These calculated values have been blurred a little, so none is exact

compound  symmetry  system  method  remark  result
HfZrO4  No. 7  Si_Hf-Sr_Hf pair, ordered mixed crystal  approximate HSE06 hybrid DFT  the host may rearrange around Si_Hf–Sr_Hf(0)  transition level above valence band (0/-2) 1.93 eV
2H-MoS2  No. 194  C_S-Ti_Mo pair  approximate HSE06 hybrid DFT  -  transition level above valence band (0/-1) 0.22 eV
m-HfO2  -  Ca_Hf-Y_Hf pair  approximate HSE06 hybrid DFT  the host may rearrange around Ca_Hf–Y_Hf(-1)  transition level above valence band (-1/-3) 1.51 eV
α-quartz SiO2  No. 154  Ge_Si-Mg_Si pair  approximate HSE06 hybrid DFT  -  transition level above valence band (-1/-2) 3.28 eV
hexagonal La2O3  No. 164  H_i-H_i pair  approximate HSE06 hybrid DFT  -  transition level above valence band (+2/0) 3.41 eV
beta-Ga2O3  No. 12  F_O-v_Ga pair  approximate HSE06 hybrid DFT  -  transition level above valence band (+1/0) 1.16 eV
GaN  -  S_N-N_i pair  approximate HSE06 hybrid DFT  -  transition level above valence band (+1/0) 1.11 eV
theta-Al2O3  C2/m  N on O's site next to N on O's site  approximate HSE06 hybrid DFT  -  transition level above valence band (+3/+2) 0.98 eV
wurtzite AlN  P63mc  S on N's site next to S on N's site  approximate HSE06 hybrid DFT  -  transition level above valence band (+1/0) 5.35 eV
C-type Sc2O3  -  N_O-v_O pair  approximate HSE06 hybrid DFT  -  transition level above valence band (+2/+1) 1.44 eV
CaF2  Fm-3m  interstitial F next to interstitial F  approximate HSE06 hybrid DFT  -  transition level above valence band (+1/0) 0.75 eV
bixbyite In2O3  Ia-3  Hf on In's site next to N on O's site  approximate HSE06 hybrid DFT  Hf_In–N_O(+5) has rearranged away from the named sites; Hf_In–N_O(+5) may not be converged; Hf_In–N_O(+3) has rearranged away from the named sites  transition level above valence band (+5/+3) 1.02 eV
4H-SiC  -  B_C-Ge_Si pair  approximate HSE06 hybrid DFT  -  transition level above valence band (0/-1) 0.16 eV
monoclinic ZrO2  -  N_O-v_O pair  approximate HSE06 hybrid DFT  -  transition level above valence band (+1/0) 3.96 eV
Si  -  Bi_Si-v_Si pair  approximate HSE06 hybrid DFT  -  transition level above valence band (0/-1) 0.69 eV
zinc-blende SiGe  -  C_Si-F_i pair, ordered mixed crystal  approximate HSE06 hybrid DFT  C_Si–F_i(+1) can rearrange into a lower defect; C_Si–F_i(-1) can rearrange into a lower defect  transition level above valence band (+1/-1) 0.51 eV